# ML-estimated C13 of SnSbF: 23 GPa